Hf4GeN3 (space group P63/mmc) by ML-r²SCAN -> Drude plasma energy ħΩ_p 4.97 eV